compound  symmetry  system  method  result
W2Rh5Pt intermetallic  Amm2  (111) slab  ML-DFT-r2SCAN  E_ads(H) from r2SCAN -0.86 eV
Sr2Pd4In3  Cmce  (021) surface  an ML model of the study of adsorption in HSE06+D4 (starting from r²SCAN's structures)  sulfur adsorption energy E_ads at the HSE06-D4 level -2.15 eV
InI  Cmcm  (010) surface  ML-RPBE  chlorine adsorption energy calculated with the RPBE functional 0.12 eV
SiIr2O6  Pmma  (001) slab  ML-RPBE  oxygen adsorption energy calculated with the RPBE functional 3.10 eV
dysprosium zirconium nitride (DyZr3N2)  C2/c  (100) slab  ML-DFT-r2SCAN  ΔE_ads(OH) at the r²SCAN level -2.99 eV
TaNi9Ge2  P4/mmm  (113) surface  ML-RPBE  oxygen adsorption energy calculated with the RPBE functional -0.82 eV
RbPrPdO3  C2/m  (001) surface  an ML model of the study of adsorption in HSE06+D4 (starting from r²SCAN's structures)  ΔE_ads(CO) at the HSE06-D4 level -0.51 eV
ordered AlAs0.5P0.5  P-4m2  (112) slab  ML-RPBE  adsorption energy of CO calculated with the RPBE functional -0.45 eV
Pd3Zn intermetallic  Pm-3m  (111) slab  ML-RPBE  adsorption energy of CH3 calculated with the RPBE functional 1.02 eV
Y3MgIn2 intermetallic  P-3m1  (01-11) slab  an ML model of the study of adsorption in HSE06+D4 (starting from r²SCAN+rVV10's structures)  chlorine adsorption energy E_ads at the HSE06-D4 level -3.16 eV
NiP8Pd3  P-3m1  (10-12) slab  ML-RPBE  hydrogen adsorption energy calculated with the RPBE functional -0.33 eV
MgTiWO6  R3  (10-11) surface  ML-DFT-r2SCAN  ΔE_ads(CO) at the r²SCAN level -0.60 eV
RaSrSiO4  C2/c  (100) surface  ML-RPBE  carbon adsorption energy calculated with the RPBE functional 4.80 eV
HfCo12Sn3 intermetallic  P4/mmm  (114) slab  ML-RPBE  hydrogen adsorption energy calculated with the RPBE functional -0.63 eV
Ni2PtAl intermetallic  P4/mmm  (100) slab  ML-RPBE  hydrogen adsorption energy calculated with the RPBE functional -0.47 eV
InAu2Al3  C2/m  (111) surface  an ML model of the study of adsorption in HSE06 (starting from r²SCAN's structures)  HSE06 ΔE_ads(H) -0.22 eV
lanthanum cobalt oxide (LaCo3O4)  Pm-3n  (321) slab  an ML model of the study of adsorption in HSE06+D4 (starting from r²SCAN's structures)  ΔE_ads(CO) at the HSE06-D4 level -1.64 eV
Pd3Pt3GeGa2  P-6  (0001) surface  ML-RPBE  hydrogen adsorption energy calculated with the RPBE functional -0.30 eV
hafnium titanium oxide (Hf3Ti2O)  C2/m  (010) slab  ML-DFT-r2SCAN  E_ads(H) from r2SCAN -1.27 eV
Y5Ti3S8  R-3m  (01-12) surface  ML-RPBE  oxygen adsorption energy calculated with the RPBE functional -1.59 eV
Zr6Si2SnO18  Cmm2  (010) slab  ML-DFT-r2SCAN  ΔE_ads(NH3) at the r²SCAN level -1.63 eV
strontium sulfide (SrS)  Fm-3m  (100) slab  ML-DFT-r2SCAN  E_ads(F) from r2SCAN 0.72 eV
MgSe  Fm-3m  (111) surface  ML-DFT-r2SCAN  E_ads(S) from r2SCAN 0.28 eV
lithium protactinium tungsten oxide (Li2PaWO6)  P-1  (100) slab  ML-BEEF-vdW, on RPBE's structures  CO adsorption energy (BEEF-vdW) -0.59 eV
Mn2Ni  C2/m  (001) surface  ML-RPBE  oxygen adsorption energy calculated with the RPBE functional -0.87 eV
ScNi6Co intermetallic  Fm-3m  (111) slab  ML-BEEF-vdW, on RPBE's structures  CH3 adsorption energy (BEEF-vdW) 0.47 eV
MoTi  Pmma  (101) surface  ML-DFT-r2SCAN  E_ads(H) from r2SCAN -1.09 eV
VMo6S8  P1  (100) surface  ML-RPBE  hydrogen adsorption energy calculated with the RPBE functional 0.15 eV
Tb7YZn16Au32 intermetallic  Cc  (11-1) slab  an ML model of the study of adsorption in HSE06+D4 (starting from r²SCAN's structures)  nitrogen adsorption energy E_ads at the HSE06-D4 level 0.06 eV
titanium copper nitride (Ti4CuN2)  Cmcm  (041) slab  ML-DFT-r2SCAN  E_ads(H) from r2SCAN -1.28 eV
Ni2RhPt3 intermetallic  P4/mmm  (100) slab  an ML model of the study of adsorption in HSE06 (starting from r²SCAN+rVV10's structures)  HSE06 ΔE_ads(H) -0.69 eV
Ru5Rh7 intermetallic  R3m  (0001) slab  an ML model of the study of adsorption in HSE06 (starting from r²SCAN's structures)  HSE06 ΔE_ads(N) -0.30 eV